Learned estimates of DFT results for real and hypothetical materials:

CsCaMg3IO8 in I41/a, at 300 K
functional: ML-r2SCAN meta-GGA
percent of heat-carrying phonon scattering due to four-phonon processes: 6.7

lanthanum tantalum arsenide (La5TaAs4) in I4/m, no. 87
functional: ML-r2SCAN+rVV10
Young modulus: 97 GPa

Li3Al4AgSe4S4 in I212121, no. 24
functional: ML-r2SCAN+rVV10 and r2SCAN
binding energy E_pol of a hole polaron: 91 meV

junction between In0.25Al0.125Ga0.625As and AlP grown on GaAs(001)
functional: ML-HSE06+SOC
predicted band gap of AlP: 1.88 eV

Sr2Mn4CdPd3 in P-4m2
functional: ML-r2SCAN meta-GGA
imaginary part of the interband dielectric function at 2 eV: 13.2

potassium bismuth yttrium selenide (K2BiYSe4) in P2/m, no. 10
functional: ML-r2SCAN+rVV10 shifted to the HSE06 gap
RI (long-wavelength limit): 2.60

magnesium rhodium oxide (MgRh2O4) in Fd-3m, no. 227
functional: ML-r2SCAN meta-GGA
phonon free energy Fph(200 K): 67.7 meV atom⁻¹

Mg5MnP4Pd12 in Pm
functional: ML-r2SCAN meta-GGA
largest intraband plasma frequency: 3.45 eV

fresnoite-type Rb2V3O8
functional: ML-r2SCAN+U and HSE06
birefringence Δn: 0.139

Mn2Pt5Ga intermetallic in P4/mmm, no. 123
functional: ML-r2SCAN meta-GGA
magnetisation μ0M: 0.614 T

tin boride (SnB) in P63/mmc, no. 194
functional: ML-r2SCAN meta-GGA
reflectance at 650 nm: 66.9 %

Ba3AlSe4Cl in Pnma, no. 62
functional: ML-r2SCAN+rVV10
phonon free energy Fph(200 K): -9.6 meV atom⁻¹

yttrium silver bismuth selenide (YAgBi2Se5) in Cmc21, no. 36
functional: ML-r2SCAN+rVV10
cohesive energy Ec: 3.73 eV per atom

Sr2MgSbAs in Cmc21, no. 36, at 300 K
functional: ML-r2SCAN+rVV10
anharmonic linewidth/frequency (heat-capacity-weighted, %): 1.22

SrLi10La2Al4Cu4 in P4mm, no. 99
functional: ML-r2SCAN meta-GGA
wavelength of the reflectance dip: 438 nm

SrCu9Zn2 intermetallic in I41/amd, no. 141
functional: ML-r2SCAN meta-GGA
reflectance at 650 nm: 82.7 %